Machine-learning estimates, not calculations

polar orthorhombic hafnium(IV) oxide (space group Pca21, #29), Sc_Hf-Ni_Hf associate by estimated hybrid DFT (HSE06) -> complex binding energy (> 0 is attractive) for Ni_Hf⁺ + Sc_Hf⁰ → (Ni_Hf–Sc_Hf)⁺ 0.61 eV
cubic boron monoarsenide, Ti_B-B_As associate by estimated hybrid DFT (HSE06) -> complex binding energy (> 0 is attractive) for Fermi energy at the conduction band edge 1.09 eV
zinc-blende ZnTe, Te_i-I_Te associate by estimated hybrid DFT (HSE06) -> complex binding energy (> 0 is attractive) for I_Te⁺ + Te_i⁰ → (I_Te–Te_i)⁺ 0.27 eV
wurtzite aluminium nitride, Ge_Al-Ga_N associate by ML-predicted hybrid DFT (HSE06) -> complex binding energy (> 0 is attractive) for Ga_N⁻ + Ge_Al⁺ → (Ga_N–Ge_Al)⁰ 1.61 eV
GaSb (space group F-43m), Sr migration by the vacancy mechanism, zinc-blende, on Ga's site, paired with a vacancy of Ga, charge +2 by ML-estimated DFT (r2SCAN) -> migration barrier 1.98 eV
wurtzite beryllium monoxide, Cr_i migration, q = +3 by ML-DFT (r2SCAN) -> migration barrier 2.06 eV
beta-Si3N4 (space group P63/m), B on Si's site next to interstitial Mn by ML-estimated hybrid DFT (HSE06) -> complex binding energy (> 0 is attractive) for Fermi energy at the valence band edge 2.16 eV
zinc-blende aluminium arsenide, Si_Al-Se_As associate by surrogate hybrid DFT (HSE06) -> complex binding energy (> 0 is attractive) for Se_As⁺ + Si_Al⁺ + 2 e⁻ → (Se_As–Si_Al)⁰ 0.19 eV